| crystal | symmetry | case | method | remark | result |
|---|---|---|---|---|---|
| InGaAs₂(112) [P-4m2] [zincblende (110)]/Al₄C₃(0001) [R-3m] | - | - | ML-r2SCAN+rVV10 with HSE06 band edges | - | valence offset (film less substrate) 0.25 eV |
| MgCr₂Te₄ | Fd-3m | Te-site vacancy, at the allowed chemical potentials that minimize its formation energy | ML-r2SCAN+rVV10 with HSE06 band edges | further charges may be stable | formation energy with Fermi level in mid gap 2.17 eV |
| Ba5La4Al4SnS18 | Amm2 | - | ML-r²SCAN | without LO-TO splitting | highest zone-center phonon 487 cm-1 |
| amorphous Te55B45 oxynitride with 38% N | - | - | ML-r²SCAN | a learned potential made the glass | static dielectric constant 14.5 |